an Y3Au2/AlGaN2(10-10) Schottky contact was studied in ML-r2SCAN with HSE06 band edges (remark: this method failed a lab check), where its electron barrier equals 1.78 eV.

Within ML-r2SCAN+rVV10, MnCaBaS3 (Pnma) (for T = 300 K) is found to have an isotopically pure lattice thermal conductivity of 2.25 W/(m K).